Estimates, from a fitted model

# ML-estimated band gap [eV]; ML-estimated Debye temperature [K]; ML-estimated formation enthalpy [eV atom⁻¹]; ML-estimated nanoindentation hardness [GPa]; ML-estimated temperature of fusion [K]
Cs0.41K0.59Li2Cl3: 8.2 269 -2.17 0.39 810
Fe$_{2}$TiS$_{5}$: 0.46 352 -0.91 2.6 1400
CoClO2F2: 4.1 306 -1.14 2.3 590
Sm2YB13H10C4O29: 5.7 441 -2.24 5.6 950
Cs$_{4}$Bi$_{0.95}$Ti$_{0.05}$As$_{3}$Se$_{7}$: 1.1 131 -0.75 0.9 850
LiNaSi$_{2}$O$_{5}$: 7.3 577 -2.91 6.0 1200
CuSbPbS2.3Se0.7: 1.1 201 -0.38 1.2 850
Cd$_{2}$TiNa$_{8}$Ge$_{4}$Se$_{16}$: 1.9 193 -0.88 1.6 920